Calculated results with some random noise added

approximate HSE predicts that Li$_{\mathrm{i}}$–In$_{\mathrm{Hf}}$ in monoclinic HfO$_2$ [#14] has a transition level above valence band (+1/0) of 0.31 eV. approximate HSE gives Li$_{\mathrm{Ga}}$–Cd$_{\mathrm{Ga}}$ in GaN (remark: the host may rearrange around Cd_Ga–Li_Ga(+1); the host may rearrange around Cd_Ga–Li_Ga(0)) a transition level above valence band (+1/0) of 0.48 eV. approximate HSE gives Ge on Si's site next to interstitial Co in diamond cubic Si [Fd-3m] a binding energy (positive if they attract) (between neutral defects) of -0.01 eV. approximate HSE predicts that Zr$_{\mathrm{Ga}}$–Ge$_{\mathrm{Ga}}$ in β-Ga$_2$O$_3$ [#12] (remark: at or just beyond a band edge in HSE06) has a transition level below conduction band (+2/0) of -0.27 eV. approximate HSE predicts that V$_{\mathrm{La}}$–N$_{\mathrm{O}}$ in rhombohedral perovskite LaAlO$_3$ has a binding energy (positive if they attract) (N_O(+3) + v_La(-2) → N_O–v_La(+1)) of 3.74 eV. approximate r²SCAN gives F migration by the interstitial mechanism in CdTe [F-43m] (zinc-blende, charge -1) a migration barrier (in all three dimensions) of 0.02 eV. approximate HSE predicts that Al on Si's site next to Ti on Hf's site in HfSiO4 [I41/amd] has a transition level above valence band (-2/-3) of 6.82 eV. approximate HSE predicts that Al on C's site next to interstitial H in C [Fd-3m] has a binding energy (positive if they attract) (Al_C(-1) + H_i(0) → Al_C–H_i(-1)) of -0.26 eV. approximate HSE predicts that Zr on Si's site next to interstitial Cu in α-quartz SiO2 [P3221] has a binding energy (positive if they attract) (Fermi level at the valence band's top) of 0.22 eV. approximate HSE gives Au migration by the interstitial mechanism in SiC [P63mc] (4H, charge -1) a migration barrier (within the (0 0 1) plane) of 1.62 eV. approximate HSE predicts that Ti$_{\mathrm{Hf}}$–Mg$_{\mathrm{Hf}}$ in ordered Hf$_{0.5}$Zr$_{0.5}$O$_2$ [#7] (an ordered alloy) has a transition level above valence band (-3/-4) of 5.38 eV. approximate r²SCAN predicts that C migration by the interstitial mechanism in ZrO2 [P21/c] (monoclinic, charge -2) has a migration barrier (within the (1 0 0) plane) of 2.29 eV. approximate HSE predicts that V$_{\mathrm{Al}}$–Ge$_{\mathrm{Al}}$ in AlN (remark: v_Al can rearrange into a lower defect) has a binding energy (positive if they attract) (Ge_Al(+1) + v_Al(0) → Ge_Al–v_Al(+1)) of 0.39 eV. approximate HSE predicts that Ti$_{\mathrm{Si}}$ in β-Si$_3$N$_4$ has a transition level above valence band (0/-1) of 3.41 eV. approximate HSE predicts that Mg$_{\mathrm{Ti}}$ in anatase TiO$_2$ has a transition level above valence band (0/-2) of 0.93 eV. approximate HSE gives Zn$_{\mathrm{Cu}}$–Zn$_{\mathrm{Cu}}$ in Cu$_2$O [#224] a binding energy (positive if they attract) (Zn_Cu(0) + Zn_Cu(+1) → Zn_Cu–Zn_Cu(+1)) of 0.52 eV.